Surrogate-model predictions

a film of NbPd<sub>3</sub>(101) on yttrium dodecaboride (110) was studied in surrogate r²SCAN+rVV10, where its interfacial work of separation equals 4.99 J m-2.